rhombohedral Ba3Nb2O8(0001) on an orthorhombic RuAs2(001) substrate by ML-r²SCAN+rVV10 with HSE06 band edges => band offset CBM(Ba3Nb2O8) − CBM(RuAs2) 1.75 eV
tetragonal Ba2HfS4(001) on a kesterite Cu2ZnSnS4(100) substrate by ML-r²SCAN+rVV10 with HSE06 band edges => band offset CBM(Ba2HfS4) − CBM(Cu2ZnSnS4) -0.18 eV
orthorhombic Si2N2O(110) on a cubic La2Hf2O7(110) substrate by ML-r²SCAN+rVV10 with HSE06 band edges => band offset CBM(Si2N2O) − CBM(La2Hf2O7) 1.54 eV
rhombohedral PrAlO3(10-14) on a chalcopyrite AgGaTe2(101) substrate by ML-r²SCAN+rVV10 with HSE06 band edges (remark: 4f levels left out) => band offset CBM(PrAlO3) − CBM(AgGaTe2) 1.26 eV
orthorhombic RuP2(010) on a cubic Na2S(111) substrate by ML-r²SCAN+rVV10 with HSE06 band edges => band offset CBM(RuP2) − CBM(Na2S) -2.68 eV
tetragonal K2MgH4(001) on a stannite Ag2ZnSnS4(001) substrate by ML-r²SCAN+rVV10 with HSE06 band edges => band offset CBM(K2MgH4) − CBM(Ag2ZnSnS4) 2.72 eV
tetragonal SrCu2O2(100) on a rhombohedral NaRhO2(0001) substrate by ML-r²SCAN+rVV10 with HSE06 band edges => band offset CBM(SrCu2O2) − CBM(NaRhO2) -0.22 eV
hexagonal GaN(11-20) on a rhombohedral GeTe(11-20) substrate by ML-r²SCAN+rVV10 with HSE06 band edges => band offset CBM(GaN) − CBM(GeTe) 0.42 eV
rhombohedral KYS2(10-14) on a hexagonal MoTe2(0001) substrate, fit 2 by ML-r²SCAN+rVV10 with HSE06 band edges => band offset CBM(KYS2) − CBM(MoTe2) 1.57 eV
Fm-3m MgS(100) on P-4m2 InGaP2(100) [zincblende (110)] by ML-r²SCAN+rVV10 with HSE06 band edges => band offset CBM(MgS) − CBM(InGaP2) 0.72 eV
R-3m KErTe2(0001) on P42/mnm GeO2(101) by ML-r²SCAN+rVV10 with HSE06 band edges (remark: 4f levels left out) => band offset CBM(KErTe2) − CBM(GeO2) 1.69 eV
P3121 Te(10-10) on P-1 Te3SO8(001) by ML-r²SCAN+rVV10 with HSE06 band edges => band offset CBM(Te) − CBM(Te3SO8) -1.14 eV
cubic SrO(100) on a rhombohedral RbLaS2(0001) substrate by ML-r²SCAN+rVV10 with HSE06 band edges => band offset CBM(SrO) − CBM(RbLaS2) -0.20 eV
cubic RbMnF3(100) on an orthorhombic La2TiO5(100) substrate by ML-r²SCAN+rVV10 with HSE06 band edges => band offset CBM(RbMnF3) − CBM(La2TiO5) 0.51 eV
delafossite CuCrO2(1-102) on a tetragonal MgF2(110) substrate, fit 2 by ML-r²SCAN+rVV10 with HSE06 band edges => band offset CBM(CuCrO2) − CBM(MgF2) -1.27 eV
trigonal ZrSe2(0001) on a cubic CdS(110) substrate by ML-r²SCAN+rVV10 with HSE06 band edges => band offset CBM(ZrSe2) − CBM(CdS) -0.75 eV
rhombohedral Al6Ge5(10-11) on a rhombohedral RbHoSe2(10-11) substrate by ML-r²SCAN+rVV10 with HSE06 band edges (remark: 4f levels left out) => band offset CBM(Al6Ge5) − CBM(RbHoSe2) -0.14 eV
Imma SiB3(100) on Pm-3m BaZrO3(110) by ML-r²SCAN+rVV10 with HSE06 band edges => band offset CBM(SiB3) − CBM(BaZrO3) 0.27 eV
orthorhombic Pb2OClF(010) on a cubic PbS(100) substrate by ML-r²SCAN+rVV10 with HSE06 band edges => band offset CBM(Pb2OClF) − CBM(PbS) 0.31 eV
F-43m CdTe(111)A on Pmna PdP2O6(210) by ML-r²SCAN+rVV10 with HSE06 band edges => band offset CBM(CdTe) − CBM(PdP2O6) -1.33 eV
monoclinic V2Se9(110) on an orthorhombic LaScO3(100) substrate by ML-r²SCAN+rVV10 with HSE06 band edges => band offset CBM(V2Se9) − CBM(LaScO3) -2.40 eV
F-43m CdSe(110) on Immm LiC(011) by ML-r²SCAN+rVV10 with HSE06 band edges => band offset CBM(CdSe) − CBM(LiC) -1.69 eV
trigonal GaAsO4(01-12) on a hexagonal MoTe2(0001) substrate, fit 2 by ML-r²SCAN+rVV10 with HSE06 band edges => band offset CBM(GaAsO4) − CBM(MoTe2) 0.27 eV
rhombohedral MnTiO3(01-12) on an orthorhombic ScAlN2(010) [wurtzite (10-10)] substrate by ML-r²SCAN+rVV10 with HSE06 band edges => band offset CBM(MnTiO3) − CBM(ScAlN2) -0.98 eV